About these data: all values are estimated by a machine-learned model of the named method and are neither calculated nor measured. Some random noise has been added.

With exchange and correlation described by estimated HSE06 hybrid DFT, the incremental interstitial binding energy for Cu at an interstitial site trapped by the Ga2V complex in α-Ge (remark: all defects neutral) is 2.88 eV.
For the binding energy of the complex (neutral pair from neutral constituents, positive = bound) of the Hf-Se pair (Hf_Si–Se_Si) in zincblende Si₀.₅Ge₀.₅ (ordered alloy), estimated HSE06 hybrid DFT yields 0.3 eV.
Evaluating the binding energy (positive if they attract) (between neutral defects) for Li on Ge's site next to Nb on Si's site in zinc-blende SiGe (F-43m, an ordered alloy) with estimated HSE06 hybrid DFT gives about 3.4 eV.
Here the pairing energy (neutral defects, energy released on pairing) for a pair made of substitutional Pd on the Ge site and an interstitial Pt atom in zinc-blende SiGe (chemically ordered alloy) is given by estimated HSE06 hybrid DFT as 1.7 eV.
As for H(Ge)-Pd(i) in germanium, the binding energy (positive if they attract) (between neutral defects) with estimated HSE06 hybrid DFT comes out at 2.6 eV.
Estimated HSE06 hybrid DFT capture energy (drop in energy on adding one neutral interstitial to the neutral cluster) for a single Ni interstitial bound to the B2V complex in silicon (Si): 3.6 eV.
Estimated HSE06 hybrid DFT total association energy (energy released when the vacancy and all dopants come together, all species neutral) for the vacancy-dopant cluster P2V in silicon (Si): 3.43 eV.
We consider diamond-cubic Ge (Fd-3m) containing interstitial Cu attached to the vacancy-centred AsV cluster (remark: all defects neutral), for which the estimated HSE06 hybrid DFT interstitial-to-cluster binding energy is about 3.5 eV.
Going by estimated HSE06 hybrid DFT, the E_bind for neutral defects (energy cost of separating the pair) for the Pd_Ge–Ag_i complex in zinc-blende SiGe (atomically ordered alloy) should be 1.8 eV.
Checked the estimated HSE06 hybrid DFT capture energy (drop in energy on adding one neutral interstitial to the neutral cluster) for the complex formed when the B interstitial joins a single Mg2V defect in diamond-cubic Ge (Fd-3m) and got 2.8 eV.
